| Compound | Space group | Case | Method | Remark | Result |
|---|---|---|---|---|---|
| O-terminated diamond(001)–ReO3 interface | - | - | ML-r2SCAN with HSE06 band edges | this method failed a lab check | electron Schottky barrier 3.05 eV |
| non-crystalline Ge33Se32Nb27P8 | - | - | ML-r²SCAN | a learned potential made the glass | static k value 19.3 |
| Li(110) deposited on Ga2O3(100) (β-gallia type) | - | - | ML-r2SCAN+rVV10 with HSE06 band edges | - | electron Schottky barrier -0.14 eV |
| LiAl3As4Rh3 | P3m1 | - | ML-r²SCAN | - | B0 113 GPa |
| MnAl2Fe3CoNi3 | P1 | - | ML-r²SCAN | - | plasma frequency ωp 4.67 eV |
| a-Ni77Ba16Ti7 | - | - | ML-r²SCAN | a learned potential made the glass | energy of formation from the elements 0.00 eV per atom |
| CaMg(O2)2 | R-3 | - | ML-r2SCAN+rVV10 | - | elastic shear modulus 55 GPa |
| amorphous Sn50Zn34W16 oxide | - | - | ML-r²SCAN | a learned potential made the glass | static k value 14.8 |
| LaTiSn | I41md | Ti_Sn + Sn_Ti antisite pair, charge: 0 | ML-r²SCAN | - | swap energy ΔE_swap for two nearby atoms 1.49 eV |
| K3LiSi4 | Pnma | B_Si | ML-r2SCAN with HSE06 band edges | further charges may be stable | transition level ε(0/−) measured from the VBM 1.00 eV |
| cadmium metavanadate (CdV2O6) | C2/m | (131) facet | ML-r2SCAN+U+rVV10 | - | ionization potential (IP) 7.72 eV |
| RuNb2O6 | P21212 | - | ML-r²SCAN | - | elastic shear modulus 82 GPa |